Estimates for ideal, clean interfaces

crystal & functional & remark & result \\
\hline
C2/c ZrMo2O8(20-1) on I-42m Cu2HgGeS4(001) & ML-r2SCAN+rVV10 & - & work of interfacial separation 0.43 J m⁻² \\
SrF2 (111) (fluorite type) with a CoAl (110) overlayer & ML-r2SCAN+rVV10 & this method failed a lab check: a work of adhesion's change between two substrates & work of separation (WoS) 0.44 J m⁻² \\
hexagonal Ta5N6 (0001) on a cubic YB12 (111) substrate & ML-r2SCAN+rVV10 & - & work of interfacial separation 4 J m⁻² \\
AlB2-type ThNi2 (10-10) on an orthorhombic Sr2Ta2O7 (010) substrate & ML-r2SCAN+rVV10 & this method failed a lab check: work of separation & work of interfacial separation 1.6 J m⁻² \\
hexagonal Ti2GaC (0001) on a cubic PdCu3 (111) substrate & ML-r2SCAN+rVV10 & - & work of interfacial separation 4.46 J m⁻² \\
anti-ThCr2Si2-type Gd2BiO2 (103) on a cubic TbHg (100) substrate & ML-r2SCAN+rVV10 & - & work of interfacial separation 2.01 J m⁻² \\
fcc Pd (110) on an orthorhombic CaAg (111) substrate & ML-r2SCAN+rVV10 & - & work of interfacial separation 3.4 J m⁻² \\
fluorite-type PtIn2 (110) on a cubic TaN (100) substrate & ML-r2SCAN+rVV10 & - & work of interfacial separation 1.66 J m⁻² \\
hexagonal ScB2 (10-11) on a hexagonal GaN (10-10) substrate & ML-r2SCAN+rVV10 & this method failed a lab check: work of separation & work of interfacial separation 2.22 J m⁻² \\
hexagonal MnBi (10-10) on a C15 ZrW2 (110) substrate & ML-r2SCAN+rVV10 & - & work of interfacial separation 2.81 J m⁻² \\
cubic CoAl (111) on a monoclinic YTaO4 (010) substrate & ML-r2SCAN+rVV10 & this method failed a lab check: work of separation & work of interfacial separation 1.54 J m⁻² \\
I41/amd Mo2N(101) on P-3m1 CaMg2As2(0001) & ML-r2SCAN+rVV10 & this method failed a lab check: work of separation & work of interfacial separation 2.39 J m⁻² \\